Estimated by a model fitted to DFT

Calculations on trigonal NiTe2(0001)/cubic LuPd(110) with ML-estimated r²SCAN+rVV10 yield a work of separation of 1.97 J/m².